Surrogate-model predictions

At the ML-predicted r2SCAN+rVV10 level, Ca2Ge(100) with a PdHg(101) overlayer (remark: this method failed a lab check: work of separation) shows a work per unit area to separate the interface into two free surfaces of 1.36 J/m^2.
At the ML-predicted r2SCAN+rVV10 level, Co2AlSi2(11-20) with a PdCoO2(0001) overlayer shows a work per unit area to separate the interface into two free surfaces of 4.83 J/m^2.
According to ML-predicted r2SCAN+rVV10, the C49-type HfSi2(111)–Mo(110) interface (remark: this method has passed no lab check, and failed one on pairs that react) has a reversible work per unit area to separate the interface into two free surfaces of 4.26 J/m^2.
According to ML-predicted r2SCAN+rVV10, Ti5Te4(110) with a Na(100) overlayer has a work per unit area to separate the interface into two free surfaces of 0.56 J/m^2.
According to ML-predicted r2SCAN+rVV10, Na3As(10-10) with a TiRe(110) overlayer (remark: this method failed a lab check: work of separation) has a work per unit area to separate the interface into two free surfaces of 1.41 J/m^2.
According to ML-predicted r2SCAN+rVV10, Pt(111) with a Ti6O(0001) overlayer has a work per unit area to separate the interface into two free surfaces of 6.44 J/m^2.
At the ML-predicted r2SCAN+rVV10 level, P63/mcm Zr5Si3(0001) on P-3m1 MgBe2N2(0001) (remark: this method failed a lab check: work of separation) shows a work per unit area to separate the interface into two free surfaces of 1.58 J/m^2.
According to ML-predicted r2SCAN+rVV10, TiS2(0001) with a ZnSe2(110) overlayer has a work per unit area to separate the interface into two free surfaces of 0.28 J/m^2.
At the ML-predicted r2SCAN+rVV10 level, tetragonal ZrO2(100) with an InTaO4(010) overlayer shows a work per unit area to separate the interface into two free surfaces of 1.69 J/m^2.
At the ML-predicted r2SCAN+rVV10 level, Bi2Te2S(0001) with a BaSnF6(11-20) overlayer shows a work per unit area to separate the interface into two free surfaces of 0.22 J/m^2.
At the ML-predicted r2SCAN+rVV10 level, Fm-3m ThGe(100) on P63/mmc Ru(10-10) shows a work per unit area to separate the interface into two free surfaces of 3.95 J/m^2.
According to ML-predicted r2SCAN+rVV10, Rh2P(110) with a MnIr(110) overlayer has a work per unit area to separate the interface into two free surfaces of 4.09 J/m^2.
At the ML-predicted r2SCAN+rVV10 level, P42/nmc Nb4O5(101) on Fm-3m Ag(100) shows a work per unit area to separate the interface into two free surfaces of 1.37 J/m^2.
According to ML-predicted r2SCAN+rVV10, CaHBr(001) with a Co2FeAl(100) overlayer (remark: this method failed a lab check: work of separation) has a work per unit area to separate the interface into two free surfaces of 0.49 J/m^2.
At the ML-predicted r2SCAN+rVV10 level, MgV2O6(001) with a SrPd5(11-21) overlayer (remark: this method failed a lab check: work of separation) shows a work per unit area to separate the interface into two free surfaces of 1.22 J/m^2.
At the ML-predicted r2SCAN+rVV10 level, SrTe(100) with a NdSb(100) overlayer (remark: this method failed a lab check: work of separation) shows a work per unit area to separate the interface into two free surfaces of 0.89 J/m^2.
At the ML-predicted r2SCAN+rVV10 level, P-3m1 Ta2C(0001) on Fm-3m Co(100) shows a work per unit area to separate the interface into two free surfaces of 5.28 J/m^2.
At the ML-predicted r2SCAN+rVV10 level, I4/mcm W5Si3(100) on I4/m Nb4N5(001) shows a work per unit area to separate the interface into two free surfaces of 2.31 J/m^2.
At the ML-predicted r2SCAN+rVV10 level, LiI(110) with a Zr5Te6(10-11) overlayer (remark: this method failed a lab check: work of separation) shows a work per unit area to separate the interface into two free surfaces of 0.47 J/m^2.
At the ML-predicted r2SCAN+rVV10 level, Al4CO4(010) with a RuAl(100) overlayer (remark: this method failed a lab check: work of separation) shows a work per unit area to separate the interface into two free surfaces of 1.9 J/m^2.
At the ML-predicted r2SCAN+rVV10 level, BaF2(111) with a BaSi2O5(100) overlayer shows a work per unit area to separate the interface into two free surfaces of 0.35 J/m^2.
At the ML-predicted r2SCAN+rVV10 level, CaZnF4(001) with a SrTe(100) overlayer shows a work per unit area to separate the interface into two free surfaces of 0.68 J/m^2.
At the ML-predicted r2SCAN+rVV10 level, AgMg(110) on GeO2(110) (rutile structure) (remark: this method failed a lab check: a work of adhesion's change between two substrates) shows a reversible work per unit area to separate the interface into two free surfaces of 1.57 J/m^2.
At the ML-predicted r2SCAN+rVV10 level, SrMoO4(112) with a CaGeN2(110) overlayer shows a work per unit area to separate the interface into two free surfaces of 1.01 J/m^2.
According to ML-predicted r2SCAN+rVV10, ferroelectric orthorhombic ZrO2(110) with a SrPd5(11-21) overlayer (remark: this method failed a lab check: work of separation) has a work per unit area to separate the interface into two free surfaces of 1.58 J/m^2.
According to ML-predicted r2SCAN+rVV10, P63/mmc AgAlO2(10-10) on I-42d CdSiAs2(101) has a work per unit area to separate the interface into two free surfaces of 0.58 J/m^2.
According to ML-predicted r2SCAN+rVV10, K(100) with a Ru4Si3(001) overlayer has a work per unit area to separate the interface into two free surfaces of 1.24 J/m^2.
According to ML-predicted r2SCAN+rVV10, cubic C(100) with a CaF2(110) overlayer has a work per unit area to separate the interface into two free surfaces of 0.61 J/m^2.
According to ML-predicted r2SCAN+rVV10, Bi2O2Se(101) with a Bi2O2S(110) overlayer has a work per unit area to separate the interface into two free surfaces of 1.26 J/m^2.
At the ML-predicted r2SCAN+rVV10 level, R-3c LaAlO3(10-14) on I-42d CuBSe2(101) shows a work per unit area to separate the interface into two free surfaces of 1.09 J/m^2.
At the ML-predicted r2SCAN+rVV10 level, WS2(0001) with a Rb2O(110) overlayer shows a work per unit area to separate the interface into two free surfaces of 0.49 J/m^2.
According to ML-predicted r2SCAN+rVV10, P-3m1 AgScSe2(10-10) on P212121 GeF2(011) has a work per unit area to separate the interface into two free surfaces of 0.39 J/m^2.